Properties predicted by machine learning (not first-principles results)

1. Sr4CuO5 (space group P-42m): ML-r2SCAN predicted electronic band gap 0.94 eV
2. tetragonal scandium ruthenium silicide ScRu$_4$Si$_2$ (space group #129): ML-r2SCAN predicted electronic band gap 0.00 eV
3. tetragonal InNb$_2$Pd$_4$ScTm$_2$ (space group #129): ML-r2SCAN (remark: 4f levels left out) predicted electronic band gap 0.00 eV
4. cubic sodium gallium chromium sulfide NaGaCr$_4$S$_8$ (space group #216): ML-r²SCANh predicted electronic band gap 1.95 eV
5. cubic yttrium niobium vanadium antimonide Y$_7$NbV$_7$Sb$_{14}$ (space group #221): ML-r2SCAN predicted electronic band gap 0.00 eV
6. orthorhombic rhodium tin silicide Rh$_2$SnSi$_2$ (space group #44): ML-r2SCAN predicted electronic band gap 0.00 eV
7. hexagonal thulium cobalt gallium silicide Tm$_3$Co$_3$Ga$_2$Si (space group #189): ML-r2SCAN (remark: 4f levels left out) predicted electronic band gap 0.00 eV
8. monoclinic P$_{10}$Si$_7$Sr (space group #15): ML-r2SCAN predicted electronic band gap 0.99 eV